Predictions of a model fitted to DFT for materials that may not exist (not first-principles results)

Task: estimate the ML-DFT-r2SCAN result for LaZrCr6 [P4/mmm].
Answer: ωp,max 3.0 eV

Task: estimate the ML-DFT-r2SCAN result for Al5Ga4Ni [P4/mmm].
Answer: ωp,max 9.4 eV

Task: estimate the ML-DFT-r2SCAN result for AlPt2Ti [Cmcm].
Answer: ωp,max 4.4 eV

Task: estimate the ML-DFT-r2SCAN result for ZnAu5Ag4 [P4/mmm].
Answer: ωp,max 8.2 eV

Task: estimate the ML-DFT-r2SCAN result for Sr4Sc3Al2Zn3Pd4Pt4 [P4mm].
Answer: ωp,max 3.7 eV

Q: What does ML-DFT-r2SCAN give for NiCoLaP2 [I-4m2]?
A: The ωp,max is 4.2 eV.

Task: estimate the ML-DFT-r2SCAN result for PtAu2Mo [P2_1/m].
Answer: ωp,max 5.0 eV

Q: What does ML-DFT-r2SCAN give for AlLaB [I4_1md]?
A: The ωp,max is 3.5 eV.

Q: What does ML-DFT-r2SCAN give for Y2Pd2Sn4Ga [I4/mmm]?
A: The ωp,max is 4.7 eV.

Q: What does ML-r2SCAN+rVV10 give for Mg2IrY6 [P-62m]?
A: The ωp,max is 2.7 eV.

Q: What does ML-DFT-r2SCAN give for Ni8Cu2S [C2/m]?
A: The ωp,max is 3.4 eV.

Task: estimate the ML-DFT-r2SCAN result for MnRh5B4 [C2/m].
Answer: ωp,max 4.1 eV

Q: What does ML-r2SCAN+rVV10 give for BiPdSe4 [C2/m]?
A: The ωp,max is 3.8 eV.

Q: What does ML-DFT-r2SCAN give for Cr2NbSr [P4/mmm]?
A: The ωp,max is 3.8 eV.

Q: What does ML-DFT-r2SCAN give for WSc5Zn7 [Imm2]?
A: The ωp,max is 2.8 eV.

Task: estimate the ML-DFT-r2SCAN result for Pd2As [R-3m].
Answer: ωp,max 6.0 eV

Task: estimate the ML-DFT-r2SCAN result for Ga2YGeB [I4mm].
Answer: ωp,max 5.6 eV

Q: What does ML-DFT-r2SCAN give for Ti12As7 [P-6]?
A: The ωp,max is 2.3 eV.

Task: estimate the ML-DFT-r2SCAN result for Mg3Li2B2 [Pbam].
Answer: ωp,max 5.9 eV

Task: estimate the ML-r2SCAN+rVV10 result for ZnVBa2 [R3m].
Answer: ωp,max 2.1 eV

Task: estimate the ML-DFT-r2SCAN result for Sn3RhLa2 [Fmmm].
Answer: ωp,max 2.2 eV

Q: What does ML-DFT-r2SCAN give for Sc5CoPt4 [P4/mmm]?
A: The ωp,max is 6.1 eV.

Task: estimate the ML-DFT-r2SCAN result for PtFe3 [P4/mmm].
Answer: ωp,max 6.5 eV

Task: estimate the ML-DFT-r2SCAN result for HfAs2 [Pnma].
Answer: ωp,max 1.9 eV

Q: What does ML-DFT-r2SCAN give for InCu2Sn2 [P4/mbm]?
A: The ωp,max is 7.0 eV.

Q: What does ML-DFT-r2SCAN give for Ni2Co2LaBa [P4mm]?
A: The ωp,max is 2.8 eV.

Q: What does ML-r2SCAN+rVV10 give for ZnHfSr2 [R3m]?
A: The ωp,max is 2.5 eV.

Q: What does ML-DFT-r2SCAN give for Au7Ag3Si2 [P-1]?
A: The ωp,max is 5.2 eV.

Q: What does ML-DFT-r2SCAN give for Al2Zn4Y [I4/mmm]?
A: The ωp,max is 6.0 eV.

Task: estimate the ML-DFT-r2SCAN result for AlPdGd [P-62m].
Answer: ωp,max 4.3 eV

Q: What does ML-DFT-r2SCAN give for Sn2SrBa2 [Immm]?
A: The ωp,max is 1.0 eV.

Q: What does ML-DFT-r2SCAN give for GaIrCoCa2 [Imm2]?
A: The ωp,max is 4.4 eV.